Estimates, from a fitted model

Columns: ML-estimated atomic volume Ω [Å³]; ML-estimated formation enthalpy per atom [eV/at.]
SnCs₃HF₈ 19.48 -2.8
Ce₁.₅Nd₀.₅Si₂O₇ 13.16 -3.6
AlCl5W5Br3N 23.2 -0.79
TiCa₂Ge₃ 21.8 -0.65
CuHf₂K₂H₁₂O₆F₁₂ 11.16 -2.2
La₃BeAgO₆ 14.45 -3.1
AgCuP₃O₉ 12.14 -2.0
NdTlW2O8 (C2/c) 14.03 -2.5
hexagonal Zn₁₇Eu₂ (P6₃/mmc, #194) 16.73 -0.26
InSb2Te4Cl 31.3 -0.33
HoNbBPd₆ 14.89 -0.64
W₂CaYO₈ 12.67 -2.9
Ca₈Br₂Cl₁₂O₅ 23.1 -2.4
SnK₇C₃SNO 26.0 -0.67
Yb₃Ca₆K₃Sb₄O₂₁ 13.84 -2.8
Re₃GdO₁₂ 16.18 -2.1
Au₆Pt₃Bi₃Y₅ 22.1 -0.8
C₇H₅NbO₂ 11.10 -0.28
Sr3V2PbCl2O8 17.06 -2.7
V₄Ti₂C₂Se₁₇N 23.5 -0.53
SnGd 27.8 -0.8
NaSH₆O₆F 10.00 -1.4
K2Fe2H8F4Cl2O13 11.65 -1.2
V₆Mn₃Cl₁₅O₁₆ 20.0 -1.7